Surrogate-model predictions

ML-estimated DFT (r2SCAN) gives interstitial molybdenum diffusion in ordered zinc-blende InGaAs2 (P-4m2, no. 115) (q=0) a migration barrier of 0.74 eV. ML-DFT (r2SCAN) gives interstitial manganese diffusion in magnesium oxide (MgO) (q=+1) a migration barrier of 0.48 eV. ML-hybrid DFT (HSE06) predicts that interstitial tungsten diffusion in rhombohedral lithium tantalate (R3c, no. 161) (q=+3) has a migration barrier of 2.47 eV. estimated DFT (r2SCAN) predicts that S migration by the interstitial mechanism in GaAs (F-43m) (zinc-blende, charge +2) has a migration barrier of 1.15 eV. estimated DFT (r2SCAN) predicts that interstitial platinum diffusion in tetragonal tin monoxide (P4/nmm, no. 129) (q=+2) has a migration barrier of 1.11 eV. ML-DFT (r2SCAN) predicts that Ag migration by the interstitial mechanism in ZrO2 (P42/nmc) (tetragonal, charge 0) has a migration barrier of 1.43 eV. ML-estimated hybrid DFT (HSE06) gives vacancy-mediated tantalum diffusion on the scandium sublattice in bixbyite scandia (Ia-3, no. 206) (q=-3) a migration barrier of 3.15 eV. surrogate hybrid DFT (HSE06) gives interstitial vanadium diffusion in 4H-silicon carbide (P6_3mc, no. 186) (q=+2) a migration barrier of 3.18 eV. ML-predicted DFT (r2SCAN) gives vacancy-mediated chlorine diffusion on the arsenic sublattice in aluminum arsenide (AlAs) (q=-1) a migration barrier of 2.77 eV. estimated hybrid DFT (HSE06) gives interstitial phosphorus diffusion in hexagonal lanthana (P-3m1, no. 164) (q=+1) a migration barrier of 1.29 eV. estimated DFT (r2SCAN) gives interstitial silver diffusion in zinc selenide (ZnSe) (q=+2) a migration barrier of 0.45 eV. ML-estimated DFT (r2SCAN) gives interstitial bismuth diffusion in garnet YAG (Ia-3d, no. 230) (q=+3) a migration barrier of 1.43 eV. ML-predicted hybrid DFT (HSE06) predicts that interstitial oxygen diffusion in gallium phosphide (GaP) (q=-2) has a migration barrier of 1.85 eV. ML-estimated hybrid DFT (HSE06) predicts that vacancy-mediated niobium diffusion on the zinc sublattice in zinc telluride (ZnTe) (q=+1) has a migration barrier of 1.59 eV. estimated hybrid DFT (HSE06) gives interstitial gallium diffusion in diamond-cubic carbon (Fd-3m, no. 227) (q=-1) a migration barrier of 4.14 eV. estimated DFT (r2SCAN) gives interstitial rhenium diffusion in rutile tin dioxide (P4_2/mnm, no. 136) (q=+2) a migration barrier of 1.57 eV.